{"compound": "Al3 Ba1 Y2", "space_group": "P4/mmm", "system": "interchange of one Ba atom and one Y atom, charge: 0", "method": "ML-r²SCAN", "formation energy of a close antisite pair [eV]": 1.3}
{"compound": "Cr1 Ge1 O8 Se1", "space_group": "C2221", "method": "ML-r2SCAN+rVV10", "predicted energy band gap [eV]": 2.3}
{"compound": "platinum(111) on top of lithium phosphate (010)", "method": "ML-r2SCAN+rVV10 with HSE06 band edges", "n-type Schottky barrier height [eV]": 5.1}
{"compound": "Sb2Te(0001)/SrMg2Bi2(0001) junction", "method": "ML-r2SCAN+rVV10", "remark": "this method failed a lab check", "interface separation energy [J m⁻²]": 0.5}
{"compound": "Ga1 Ni3 Pd12 Pt6 Sn2", "space_group": "P4/mmm", "system": "(001) face", "method": "ML-r²SCAN", "surface energy [J m⁻²]": 1.6}
{"compound": "Sc4 Se3 Si1", "space_group": "I4/mmm", "method": "ML-r2SCAN+rVV10", "formation energy per atom [eV/atom]": -1.6}
{"compound": "Pd3Pt2GaI2", "space_group": "I-4m2", "method": "ML-r²SCAN", "room-temperature resistivity [micro-ohm cm]": 52}
{"compound": "Ba3 Bi1 N1", "space_group": "P63/mmc", "system": "(10-10) face", "method": "ML-r²SCAN", "surface energy [J m⁻²]": 0.5}
{"compound": "N3 P1 Zr1", "space_group": "C2/c", "method": "ML-r²SCAN", "optical permittivity ε_opt": 6.7}
{"compound": "non-crystalline Se67Sn23Te10", "method": "ML-r2SCAN with HSE06's shift", "remark": "a learned potential made the glass; this method failed a lab check", "predicted optical band gap Eg from the Tauc plot [eV]": 1.1}
{"compound": "ML tin diselenide/aluminum(111)", "method": "ML-r2SCAN+rVV10 with HSE06 band edges", "remark": "this method failed a lab check", "n-type Schottky barrier height [eV]": 0.4}
{"compound": "non-crystalline Ta0.85Nb0.09Sc0.06O2.44", "method": "ML-r2SCAN+rVV10", "remark": "a learned potential made the glass", "E_form [eV/atom]": -3.1}
{"compound": "Cd2 Cl7 Rb3", "space_group": "Ccce", "method": "ML-r2SCAN+rVV10", "remark": "without LO-TO splitting", "highest optical phonon frequency at Γ [cm-1]": 276}
{"compound": "ML germanium monosulfide/ruthenium(10-11)", "method": "ML-r2SCAN+rVV10", "work of adhesion W_adh for rigid separation [J m⁻²]": 3.5}
{"compound": "non-crystalline Si0.56Al0.44OxNy (N/(N+O) = 0.25)", "method": "ML-r2SCAN with HSE06's shift", "remark": "a learned potential made the glass; this method failed a lab check", "predicted optical band gap Eg from the Tauc plot [eV]": 5.6}
{"compound": "crystalline Nb3ScC4 on amorphous ZrO2", "method": "ML-r²SCAN", "remark": "a learned potential made the glass; this method failed a lab check", "effective gate work function φm,eff [eV]": 4.0}
{"compound": "Pd1 Pt1 Rb2 S3", "space_group": "Fmmm", "system": "(101) face", "method": "ML-r²SCAN", "surface energy [J m⁻²]": 0.3}
{"compound": "monolayer MoS2 on RuAl(110)", "method": "ML-r2SCAN+rVV10 with HSE06 band edges", "remark": "this method failed a lab check", "n-type Schottky barrier height [eV]": 0.8}
{"compound": "amorphous Al48Ti19Y18Hf15 oxide", "method": "ML-r2SCAN with HSE06's shift", "remark": "a learned potential made the glass; this method failed a lab check", "predicted optical band gap Eg from the Tauc plot [eV]": 4.5}
{"compound": "Co1 Ge1 Mn6", "space_group": "Amm2", "method": "ML-r²SCAN", "room-temperature resistivity [micro-ohm cm]": 58}
{"compound": "rhenium monosilicide on a β-Ga2O3(100) substrate", "method": "ML-r²SCAN", "areal energy density of the interface [J m⁻²]": 0.6}
{"compound": "PdAgGa3", "space_group": "C2/m", "method": "ML-r²SCAN", "plasma frequency ωp [eV]": 5.5}
{"compound": "W(110) on NaTaO3(001) (orthorhombic perovskite structure)", "method": "ML-r2SCAN+rVV10 with HSE06 band edges", "n-type Schottky barrier height [eV]": 0.2}
{"compound": "lithium selenide (110)/silver indium selenide (101)", "method": "ML-r2SCAN+rVV10 with HSE06 band edges", "valence band lineup (Li2Se measured from AgInSe2) [eV]": -0.7}